Surrogate-model predictions

crystal & method & remark & W$_{sep}$ [J m-2] \\
\hline
hexagonal Ti$_{2}$AlC(0001)/hexagonal GaS(0001) interface & ML-r2SCAN+rVV10 & this method failed a lab check: work of separation & 1.8 \\
orthorhombic perovskite NaMgF$_{3}$(010)/cubic InP(110) interface & ML-r2SCAN+rVV10 & - & 0.3 \\
hexagonal Ru(10$\bar{1}$0)/orthorhombic TlAgTe(100) interface & ML-r2SCAN+rVV10 & this method failed a lab check: work of separation & 1.9 \\
trigonal NiTe$_{2}$(0001)/cubic Laves phase HfMo$_{2}$(111) interface & ML-r2SCAN+rVV10 & - & 3.1 \\
hexagonal MoP(0001)/orthorhombic Bi$_{2}$GeO$_{5}$(110) interface & ML-r2SCAN+rVV10 & this method failed a lab check: work of separation & 2.2 \\
body-centered cubic Mo(110)/orthorhombic V$_{3}$B$_{4}$(001) interface & ML-r2SCAN+rVV10 & - & 5.1 \\
A15 Nb$_{3}$Te(111)/cubic ThN(111) interface & ML-r2SCAN+rVV10 & - & 2.9 \\
cubic BN(100)/cubic GeTe(100) interface & ML-r2SCAN+rVV10 & - & 0.6 \\
cubic Laves phase ZrW2 (111)/orthorhombic LaCrO3 (110) junction & ML-r2SCAN+rVV10 & this method failed a lab check: work of separation & 2.9 \\
orthorhombic Y$_{3}$Ge$_{4}$(001)/tetragonal Ba$_{2}$Nb$_{5}$O$_{9}$(001) interface & ML-r2SCAN+rVV10 & - & 1.5 \\
fcc Cu(100)/cubic Cs$_{2}$TeCl$_{6}$(110) interface & ML-r2SCAN+rVV10 & this method failed a lab check: work of separation & 0.4 \\
orthorhombic NiGe(101)/rhombohedral As(0001) interface & ML-r2SCAN+rVV10 & - & 1.2 \\
tetragonal WSi$_{2}$(110)/face-centered cubic Ag(110) interface & ML-r2SCAN+rVV10 & - & 2.3 \\
P63/mmc Zr2InN(0001) on R-3m Ba3V2O8(0001) & ML-r2SCAN+rVV10 & this method failed a lab check: work of separation & 0.4 \\
A15 Cr$_{3}$Si(111)/cubic KCl(100) interface & ML-r2SCAN+rVV10 & this method failed a lab check: work of separation & 0.5 \\
ε-ZnO$_{2}$H$_{2}$(010)/β-TeO$_{3}$(0001) interface & ML-r2SCAN+rVV10 & - & 1.7 \\